Compound; Space group; System; Functional; Remark; Result
Cs2GeTe2; Ibam, #72; (0 1 0) surface; ML-r2SCAN+rVV10; -; surface energy per unit area 0.20 J m⁻²
La3PS2; P3m1; (11-20) surface; ML-r2SCAN+rVV10; -; surface energy per unit area 1.12 J m⁻²
Sn2In6Ba; P4/mmm, #123; -; ML-r²SCAN; -; G-modulus 7.7 GPa
amorphous SiO2/HfO2 with a mixed-oxide dipole layer (75% Eu, 25% Lu); -; -; ML-r²SCAN; "a learned potential made the glass; this method failed a lab check; the HfO2 is largely crystalline"; ΔVth -0.379 V